amorphous zirconium-tellurium-selenium (8 at.% Zr, 72 at.% Te and 20 at.% Se) by ML-r2SCAN with HSE06's shift (remark: a learned potential made the glass; this method failed a lab check) → estimated E$_{g}$ (Tauc) 0.64 eV
amorphous arsenic-antimony-tellurium-selenium (4 at.% As, 57 at.% Sb, 12 at.% Te and 27 at.% Se) by ML-r2SCAN with HSE06's shift (remark: a learned potential made the glass; this method failed a lab check) → estimated E$_{g}$ (Tauc) 0.47 eV
amorphous silicon-tellurium-selenium (14 at.% Si, 65 at.% Te and 21 at.% Se) by ML-r2SCAN with HSE06's shift (remark: a learned potential made the glass; this method failed a lab check) → estimated E$_{g}$ (Tauc) 0.76 eV
amorphous Si$_{30.8}$Y$_{3}$O$_{66.2}$ by ML-r2SCAN with HSE06's shift (remark: a learned potential made the glass; this method failed a lab check) → estimated E$_{g}$ (Tauc) 6.88 eV
amorphous Sn29Ge28S43 by ML-r2SCAN with HSE06's shift (remark: a learned potential made the glass; this method failed a lab check) → estimated E$_{g}$ (Tauc) 0.66 eV
amorphous Al52Ta33Mg15 oxide by ML-r2SCAN with HSE06's shift (remark: a learned potential made the glass; this method failed a lab check) → estimated E$_{g}$ (Tauc) 5.03 eV
amorphous Si$_{25.4}$Y$_{11.3}$Mg$_{2.3}$O$_{42.7}$N$_{18.3}$ by ML-r2SCAN with HSE06's shift (remark: a learned potential made the glass; this method failed a lab check) → estimated E$_{g}$ (Tauc) 4.97 eV
amorphous Bi$_{26.6}$Zn$_{16.7}$Si$_{1.8}$O$_{44.5}$N$_{10.4}$ by ML-r2SCAN with HSE06's shift (remark: a learned potential made the glass; this method failed a lab check) → estimated E$_{g}$ (Tauc) 2.59 eV